Predictions of a model fitted to DFT

ML-DFT (r2SCAN) predicts that LiAl16Co9Ni3 in P2/c has a sunlight absorbed by an opaque piece of 46.6 %.
ML-DFT (r2SCAN) gives ordered Ba₁.₅Sr₁.₅Lu₂O₆ in I4/mmm an electron Frohlich coupling of 3.8.